Estimates, from a fitted model

Columns: ML-estimated highest phonon frequency [cm-1]; ML-estimated bulk modulus [GPa]
La2Os3O9: 680, 160
Zn4SiHg6Te6Se6: 370, 46
YSn: 170, 69
KFCl6: 530, 9
In0.82Al0.18As: 340, 62
Pd(FeF4)F: 610, 36
TiSnS3: 380, 32
SrY2NiO5: 770, 140